Machine-learning estimates, not calculations

compound, symmetry, system, theory, "E_b ((Fe(Hf)-Na(Hf)) (q = -4) formed from Fe(Hf) (q = -1) + Na(Hf) (q = -3), positive if bound) [eV]"
monoclinic HfO2, P21/c, sodium-for-hafnium substitution neighboring an iron-for-hafnium substitution, ML-estimated HSE06, -0.42